Estimates for ideal, clean interfaces

cubic Nb<sub>3</sub>Te (110) covered by cubic TiN (100); ML-estimated r²SCAN+rVV10; work of separation: 2.9 J/m²